These calculated values have been blurred a little, so none is exact

α-quartz silica, defect pair of zirconium at the silicon position and interstitial hydrogen (Zr(Si)–Hᵢ)
functional: approximate DFT-HSE06
binding energy of the complex (energy released on pairing) for Zr(Si)⁰ + Hᵢ⁻ ⇌ (Zr(Si)-Hᵢ)⁻: 0.86 eV

4H-SiC in P63mc, B on C's site next to B on C's site
functional: approximate DFT-HSE06
binding energy of the complex (energy released on pairing) for EF at the VBM: 0.49 eV

HZO in #7, defect pair of silicon at the hafnium position and a hafnium-site vacancy (SiHf–VHf), ordered arrangement of the alloy atoms
functional: approximate DFT-HSE06
remark: Si_Hf–v_Hf(-4) may not be converged; some electrons of Si_Hf(-2) may be the host's own; v_Hf can rearrange into a lower defect
binding energy of the complex (energy released on pairing) for EF at the CBM: 0.1 eV

wurtzite zinc oxide in #186, defect pair of silver at the zinc position and indium at the zinc position (AgZn–InZn)
functional: approximate DFT-HSE06
binding energy of the complex (energy released on pairing) for EF at the VBM: -0.2 eV

zinc-blende GaAs in F-43m, In on Ga's site next to N on As's site
functional: approximate DFT-HSE06
binding energy of the complex (energy released on pairing) for neutral pair from neutral constituents: -0.27 eV

wurtzite gallium nitride in #186, defect pair of beryllium at the gallium position and interstitial fluorine (Be(Ga)–Fᵢ)
functional: approximate DFT-HSE06
remark: Be_Ga–F_i can rearrange into a lower defect; F_i can rearrange into a lower defect
binding energy of the complex (energy released on pairing) for neutral pair from neutral constituents: 2.57 eV

α-Al2O3 in R-3c, Cl on O's site next to interstitial O
functional: approximate DFT-HSE06
binding energy of the complex (energy released on pairing) for neutral pair from neutral constituents: 4.03 eV

monoclinic hafnium oxide, defect pair of lanthanum at the hafnium position and silicon at the hafnium position (LaHf–SiHf)
functional: approximate DFT-HSE06
remark: the host may rearrange around La_Hf–Si_Hf(+2); the host may rearrange around La_Hf(+1)
binding energy of the complex (energy released on pairing) for La(Hf)⁺ + Si(Hf)⁺ ⇌ (La(Hf)-Si(Hf))²⁺: 0.84 eV

diamond cubic silicon, defect pair of a substitutional tin dopant and a substitutional tellurium dopant (SnSi–TeSi)
functional: approximate DFT-HSE06
binding energy of the complex (energy released on pairing) for Sn(Si)⁰ + Te(Si)⁺ ⇌ (Sn(Si)-Te(Si))⁺: 0.26 eV

monoclinic zirconia, defect pair of chlorine at the oxygen position and magnesium at the zirconium position (ClO–MgZr)
functional: approximate DFT-HSE06
binding energy of the complex (energy released on pairing) for Cl(O)⁰ + Mg(Zr)²⁻ ⇌ (Cl(O)-Mg(Zr))²⁻: 1.85 eV

hexagonal lanthanum oxide in #164, defect pair of aluminum at the lanthanum position and nitrogen at the oxygen position (AlLa–NO)
functional: approximate DFT-HSE06
remark: the host may rearrange around Al_La–N_O(+7); Al_La–N_O(+7) may not be converged; the host may rearrange around N_O(+7); N_O(+7) may not be converged
binding energy of the complex (energy released on pairing) for Al(La)⁰ + N(O)⁷⁺ ⇌ (Al(La)-N(O))⁷⁺: 2.07 eV